Surrogate-model predictions

{"compound": "Pnma PtSi(101) on R-3m Ba2NF(0001)", "method": "ML-predicted r2SCAN+rVV10", "remark": "this method failed a lab check: work of separation", "work of separation [J/m²]": 1.03}
{"compound": "Fd-3m LuIr2(111) on Pnma IrGe(101)", "method": "ML-predicted r2SCAN+rVV10", "work of separation [J/m²]": 3.69}
{"compound": "RuAl(100)/VRh3(110) interface", "method": "ML-predicted r2SCAN+rVV10", "work of separation [J/m²]": 5.53}
{"compound": "I4/mmm VNi3(112) on P6/mmm YCu5(11-21)", "method": "ML-predicted r2SCAN+rVV10", "work of separation [J/m²]": 3.92}
{"compound": "Zr(0001)/TiAl(101) interface", "method": "ML-predicted r2SCAN+rVV10", "work of separation [J/m²]": 3.62}
{"compound": "Pmmn Ag3Sn(001) on Im-3m W(111)", "method": "ML-predicted r2SCAN+rVV10", "work of separation [J/m²]": 3.1}
{"compound": "c-BN(111)A/CaCd2As2(0001) interface", "method": "ML-predicted r2SCAN+rVV10", "work of separation [J/m²]": 1.12}
{"compound": "TaGe2(10-10)/BaSnO3(110) interface", "method": "ML-predicted r2SCAN+rVV10", "remark": "this method failed a lab check: work of separation", "work of separation [J/m²]": 2.46}
{"compound": "hexagonal NbN(10-10)/CaO(100) interface", "method": "ML-predicted r2SCAN+rVV10", "remark": "this method failed a lab check: work of separation", "work of separation [J/m²]": 0.75}
{"compound": "TiAl3(112)/TmAu(110) interface", "method": "ML-predicted r2SCAN+rVV10", "work of separation [J/m²]": 2.52}
{"compound": "Cs2PbCl6(100)/RbCl(100) interface", "method": "ML-predicted r2SCAN+rVV10", "work of separation [J/m²]": 0.14}
{"compound": "Bi2Ir2O7(111)/BaF2(111) interface", "method": "ML-predicted r2SCAN+rVV10", "remark": "this method failed a lab check: work of separation", "work of separation [J/m²]": 0.85}
{"compound": "HoHg(110)/ScPdSb(110) interface", "method": "ML-predicted r2SCAN+rVV10", "remark": "this method failed a lab check: work of separation", "work of separation [J/m²]": 2.15}
{"compound": "Dy(0001)/ZrSiS(001) interface", "method": "ML-predicted r2SCAN+rVV10", "work of separation [J/m²]": 2.09}
{"compound": "Re(0001) on a NbB(111) substrate", "method": "ML-predicted r2SCAN+rVV10", "remark": "this method has passed no lab check, and failed one on pairs that react", "work of separation [J/m²]": 5.1}
{"compound": "CaNb2O6(100)/BiO2(100) interface", "method": "ML-predicted r2SCAN+rVV10", "work of separation [J/m²]": 2.27}
{"compound": "Im-3m Ta(100) on P6/mmm HfB2(0001)", "method": "ML-predicted r2SCAN+rVV10", "work of separation [J/m²]": 6.32}
{"compound": "Pm-3n V3Sn(100) on I41/amd In2S3(001)", "method": "ML-predicted r2SCAN+rVV10", "remark": "this method failed a lab check: work of separation", "work of separation [J/m²]": 2.13}
{"compound": "ScF3(100)/rhombohedral CuAlO2(01-12) interface", "method": "ML-predicted r2SCAN+rVV10", "work of separation [J/m²]": 1.06}
{"compound": "V3B2(110)/BaTiF6(01-12) interface", "method": "ML-predicted r2SCAN+rVV10", "remark": "this method failed a lab check: work of separation", "work of separation [J/m²]": 1.23}
{"compound": "TaSi2(10-11)/RuSi(100) interface", "method": "ML-predicted r2SCAN+rVV10", "remark": "this method failed a lab check: work of separation", "work of separation [J/m²]": 3.51}
{"compound": "CoGa3(111)/PbI2(0001) [4H polytype] interface", "method": "ML-predicted r2SCAN+rVV10", "remark": "this method failed a lab check: work of separation", "work of separation [J/m²]": 0.38}
{"compound": "V3S(100)/MnPd(001) interface", "method": "ML-predicted r2SCAN+rVV10", "work of separation [J/m²]": 3.78}
{"compound": "KSnAs(10-10)/Na3P(0001) interface", "method": "ML-predicted r2SCAN+rVV10", "work of separation [J/m²]": 0.62}
{"compound": "I4/mcm TlInSe2(211) on Fm-3m NiO(100)", "method": "ML-predicted r2SCAN+rVV10", "work of separation [J/m²]": 0.75}
{"compound": "CoAl(110) on a rutile-type TiO2(110) substrate", "method": "ML-predicted r2SCAN+rVV10", "remark": "this method failed a lab check: a work of adhesion's change between two substrates", "work of separation [J/m²]": 1.31}
{"compound": "Pnnm NiSb2(010) on P4/mmm FePd(101)", "method": "ML-predicted r2SCAN+rVV10", "work of separation [J/m²]": 2.02}
{"compound": "FeNi3(110)/TaO2(100) interface", "method": "ML-predicted r2SCAN+rVV10", "work of separation [J/m²]": 2.04}
{"compound": "NiTiO3(0001)/ZrSe2(0001) interface", "method": "ML-predicted r2SCAN+rVV10", "work of separation [J/m²]": 0.66}
{"compound": "P4/nmm Bi2OS2(001) on P63mc GaN(11-20)", "method": "ML-predicted r2SCAN+rVV10", "work of separation [J/m²]": 0.61}
{"compound": "Fm-3m Ag(110) on Cmc21 Si2N2O(100)", "method": "ML-predicted r2SCAN+rVV10", "remark": "this method failed a lab check: work of separation", "work of separation [J/m²]": 1.74}
{"compound": "Fm-3m YSb(100) on I41/amd Zr9S2(001)", "method": "ML-predicted r2SCAN+rVV10", "work of separation [J/m²]": 1.88}